Learned estimates of DFT results for known or invented materials

ML-r2SCAN shifted to the HSE06 gap run on Y4CaGe3O13 [C2] finished: refractive index n in the crystallographic c direction at λ = 589 nm = 1.86